Estimated by a model fitted to DFT

| Compound | Space group | System | Functional | Result |
|---|---|---|---|---|
| SiC | P63mc | vacancy-mediated Hf diffusion, 4H, on C's site, paired with a vacancy of C, charge -2 | estimated r2SCAN | long-range migration barrier 4.03 eV |
| La2O3 | P-3m1 | Cl hopping via vacancies, hexagonal, on O's site, paired with a vacancy of O, charge +3 | ML-r2SCAN | migration barrier 1.36 eV |
| GaP | F-43m | diffusing S interstitials [0], zinc-blende | ML-predicted r2SCAN | long-range migration barrier 1.01 eV |
| rhombohedral LaAlO3 | - | S(i)^-2 | ML-predicted r2SCAN | energy barrier for diffusion (excluding formation) 1.3 eV |